Within ML-r²SCAN, a Ga3Lu gate electrode on amorphous SiO2 (remark: a learned potential made the glass; this method failed a lab check) is found to have an effective metal work function of 3.92 eV.
a crystalline MgN gate electrode on amorphous Al2O3, with 4.5 O/nm² at the interface was studied in ML-r²SCAN (remark: a learned potential made the glass; this method failed a lab check), where its effective metal work function equals 4.14 eV.
a crystalline Nb3ScN4 gate electrode on amorphous ZrO2 was studied in ML-r²SCAN (remark: a learned potential made the glass; this method failed a lab check), where its effective metal work function equals 3.62 eV.
a crystalline Ta3Lu gate electrode on amorphous Al2O3, with 4.5 O/nm² at the interface was studied in ML-r²SCAN (remark: a learned potential made the glass; this method failed a lab check), where its effective metal work function equals 3.64 eV.
a crystalline Al3Mo gate electrode on amorphous Al2O3, with 2 O/nm² at the interface was studied in ML-r²SCAN (remark: a learned potential made the glass; this method failed a lab check), where its effective metal work function equals 3.82 eV.
Within ML-r²SCAN, a largely disordered Y gate electrode on amorphous Al2O3 (remark: a learned potential made the glass; this method failed a lab check) is found to have an effective metal work function of 3.30 eV.
a crystalline YZrN2 gate electrode on amorphous Al2O3, with 7 O/nm² at the interface was studied in ML-r²SCAN (remark: a learned potential made the glass; this method failed a lab check), where its effective metal work function equals 4.34 eV.
a crystalline Mo3TlN4 gate electrode on amorphous Al2O3 was studied in ML-r²SCAN (remark: a learned potential made the glass; this method failed a lab check), where its effective metal work function equals 3.95 eV.
Within ML-r²SCAN, a crystalline TaVN2 gate electrode on amorphous Al2O3 (remark: a learned potential made the glass; this method failed a lab check) is found to have an effective metal work function of 3.42 eV.
Si3Al on amorphous HfO2 was studied in ML-r²SCAN (remark: a learned potential made the glass; this method failed a lab check), where its effective metal work function equals 3.49 eV.
AlSc on amorphous HfO2 with 4.5 O/nm² between them was studied in ML-r²SCAN (remark: a learned potential made the glass; this method failed a lab check), where its effective metal work function equals 3.46 eV.
Within ML-r²SCAN, a crystalline Ti3WO4 gate electrode on amorphous HfO2 (remark: a learned potential made the glass; this method failed a lab check) is found to have an effective metal work function of 3.72 eV.
Within ML-r²SCAN, a BaTl gate electrode on amorphous ZrO2 (remark: a learned potential made the glass; this method failed a lab check) is found to have an effective metal work function of 3.54 eV.
Within ML-r²SCAN, an Y3Cd gate electrode on amorphous HfSiO4 (remark: a learned potential made the glass; this method failed a lab check) is found to have an effective metal work function of 3.69 eV.
a crystalline NiTiN2 gate electrode on amorphous Al2O3, with 2 O/nm² at the interface was studied in ML-r²SCAN (remark: a learned potential made the glass; this method failed a lab check), where its effective metal work function equals 4.73 eV.
Within ML-r²SCAN, a crystalline WZrC2 gate electrode on amorphous Al2O3 (remark: a learned potential made the glass; this method failed a lab check) is found to have an effective metal work function of 3.86 eV.